Estimated by a model fitted to DFT

{"formula": "PrMg2(111)/rubidium oxide (111) stack", "xc": "surrogate r²SCAN+rVV10", "remark": "this method failed a lab check: work of separation", "work of separation [J/m²]": 0.6}
{"formula": "F-43m AlAs(100) on Fm-3m BaTe(100)", "xc": "surrogate r²SCAN+rVV10", "work of separation [J/m²]": 0.7}